# Approximate values from a learned model for possibly hypothetical materials (not first-principles results)

Task: estimate the ML-DFT-r2SCAN result for Cs2RhRu3 (space group R-3m).
Answer: interband ε2 (3 eV) 12.3

Q: What does ML-DFT-r2SCAN give for AgPdSc4 (space group F-43m)?
A: The interband ε2 (3 eV) is 9.4.

Task: estimate the ML-DFT-r2SCAN result for ScNi2In4 (space group P4/mmm).
Answer: interband ε2 (3 eV) 15.6

Q: What does ML-DFT-r2SCAN give for CaLaPPd (space group Amm2)?
A: The interband ε2 (3 eV) is 11.2.